formula & symmetry & functional & static dielectric constant \\
\hline
BeCu$_{2}$S$_{2}$Se$_{2}$Si & Pm, #6 & ML-r2SCAN & 9.0 \\